Properties predicted by machine learning for materials that may not exist (not simulated directly).

Ba5Sb8S17 in No. 15; ML-r²SCAN+rVV10; effective mass of electrons 1.0 m0
Ca6PN2F3 in No. 12; ML-r²SCAN; effective mass of electrons 0.6 m0